Estimates from a network trained on simulations for real and hypothetical materials (not first-principles results):

Q: What does ML-HSE06+SOC give for the AlGaN (Al content 43.75%)–InAlN (In content 31.25%) heterointerface grown on GaN(0001)?
A: The estimated band gap E$_{g}$ of In$_{0.3125}$Al$_{0.6875}$N is 2.95 eV.

Q: What does ML-r²SCAN give for FeMnInSi$_{2}$ (I$\bar{4}$m2, No. 119)?
A: The logarithmic derivative of the magnetic moment with respect to volume is 1.74.

Task: estimate the ML-r²SCAN result for GaBa$_{3}$N$_{3}$HF (P$\bar{1}$, No. 2).
Answer: estimated E$_{g}$^dir 1.87 eV

Q: What does ML-r2SCAN+rVV10 and r2SCAN give for SnBiTe$_{3}$ (P$\bar{3}$1m, No. 162)?
A: The position of the strongest infrared absorption band is 94 cm^-1.

Q: What does ML-r²SCAN give for Au4KRb (F-43m)?
A: The mean atomic volume is 23.9 Å3/atom.

Q: What does ML-r2SCAN+U give for MoTaSn$_{2}$O$_{6}$ (Fm$\bar{3}$m, No. 225)?
A: The B/G is 2.45.

Q: What does ML-r²SCAN give for AlCo$_{4}$SiC$_{2}$ (P$\bar{6}$m2, No. 187)?
A: The reflectance at 633 nm is 48.8 %.

Task: estimate the ML-r2SCAN+rVV10 result for Lu6TiBi2 (P-62m).
Answer: density of states at the Fermi level 0.60 per eV per atom